Crystal	Space group	Method	Bulk resistivity at room temperature [μΩ cm]
Be2YGa	#225	ML-DFT-PBEsol	17.5
HfZr2Ga	P4/mmm	ML-DFT-r2SCAN	43.7
Co3Ga	#221	ML-PBEsol + SOC	12.7
Mn3Co2	#139	ML-DFT-PBEsol	26.1